Estimates, from a fitted model

ML-estimated band gap [electronvolts]:
NdSCl: 2.90
K4NaIO6: 3.26
TbCeTe3: 0.66
B2W(PbO2)6: 2.96
RbNd(PS3)2: 3.04
chromium(II,III) oxide: 3.07
Ag2ZnGeSe4: 1.61
CsFeO2: 3.10